Estimates only: a machine-learned model predicted what each named method would give, and no value below is a calculation or measurement. Some random noise has been added.

In this work, the complex binding energy (energy cost of separating the pair) for neutral pair from neutral constituents for substitutional Ta paired with an Ag interstitial defect in germanium at the ML-predicted HSE level is 0.66 eV.
Within ML-predicted HSE, the binding energy of the added interstitial for interstitial hydrogen added to the vacancy-dopant cluster CV in diamond cubic Si (Fd-3m, no. 227) (remark: all defects neutral) comes to about 3.2 eV.
Note that the ML-predicted HSE pair binding energy for neutral defects (positive = bound) for rhenium at the germanium position neighboring yttrium at the germanium position in zincblende Si0.5Ge0.5 (No. 216, compositionally ordered alloy) is 0.79 eV.
For B on Zn's site next to Ge on Zn's site in wurtzite ZnO, the ML-predicted HSE pair binding energy (neutral defects, > 0 is attractive) is 0.8 eV.
The ML-predicted r²SCAN number for the solute segregation energy (energy with the dopant at its preferred interface site less that with it in the semiconductor) of the Be_Si substitutional defect at the interface of a-La0.9Ga0.1O1.5 on SiGe(100) (remark: an idealized interface; a learned potential made the glass) is -0.7 eV.
If you need the interface segregation energy for one sulfur atom in an interstitial position at the LaGe/Si(100) interface (remark: an idealized interface), ML-predicted r²SCAN gives about -4.3 eV.
Turning to Ni on Ge's site next to interstitial Fe in zinc-blende SiGe (F-43m, an ordered alloy), the ML-predicted HSE binding energy (positive if they attract) (between neutral defects) amounts to 1.3 eV.
In the case of the Al_Ge substitutional defect at the plane of contact between YGe and Ge(100) (remark: an idealized interface), the segregation energy (energy change on moving the dopant from inside the semiconductor to its most stable interface site) from ML-predicted r²SCAN is -0.9 eV.
The interstitial trapping energy obtained with ML-predicted HSE for a single titanium interstitial bound to a vacant site bordered by four In in substitutional positions in α-germanium (remark: all defects neutral) is 1.75 eV.
With ML-predicted r2SCAN+rVV10, the relaxed work of separation for the Cu(111)/Ta3N5(011) junction incorporating oxygen at an areal density of 6.2 nm^-2 (remark: this method failed its lab check) is 1.4 J/m2.
For a vacancy of O next to interstitial S in HfO2 (Pca21), the ML-predicted HSE pair binding energy (neutral defects, energy cost of separating the pair) is 7.13 eV.
If you need the relaxed separation energy per unit area for Os(0001) in contact with BeO(11-20) across an interface containing chlorine at 12.3 atoms per nm² (remark: this method failed a lab check: a work of adhesion's change between two substrates), ML-predicted r2SCAN+rVV10 gives about 0.4 J/m2.
With the ML-predicted HSE functional, the binding energy for neutral pair from neutral constituents (isolated defects minus complex) for the nickel-carbon pair (Ni_i–C_Se) in ZnSe works out to about 3.2 eV.
Note that the ML-predicted r²SCAN segregation energy (final minus initial energy as the dopant leaves the semiconductor interior for the best interface site) for a single niobium interstitial at the interface of Ni2Ge (Co2Si type) on Ge(110) (remark: an idealized interface) is -2.94 eV.
Our ML-predicted HSE estimate of the binding energy of the complex (isolated defects minus complex) for neutral pair from neutral constituents for Ag_Ga-Hf_i in beta-Ga2O3 (No. 12) is 6.3 eV.
In the ML-predicted r2SCAN+rVV10 description of the interface between NiAl(110) and VB(101) containing hydrogen at an areal density of 13.3 nm^-2 (remark: this method has passed no lab check, and failed one on pairs that react), the interfacial work of separation is 1.72 J/m2.
